Surrogate-model predictions

HfO2 (Pca21), Re_Hf substitutional defect next to one Al atom in place of a host Hf atom by surrogate HSE06 => energy released by the reaction Al_Hf(-1) + Re_Hf(-1) → Al_Hf–Re_Hf(-2) -0.02 eV
Al2O3 (C2/m), Cr(i) carrying total charge +2, θ-phase by ML-predicted r2SCAN => migration barrier 0.81 eV
SiC, Cr on the C site paired with a C vacancy, q = -2, 4H by ML-predicted HSE06 => activation energy for migration 4.26 eV
HfZrO4 (Pc), single Mg atom replacing Hf paired with the Li_Zr substitutional defect at nearest-neighbour distance, an ordered alloy by estimated HSE06 => binding energy (positive if they attract) (Li_Zr(0) + Mg_Hf(-1) → Li_Zr–Mg_Hf(-1)) 1.39 eV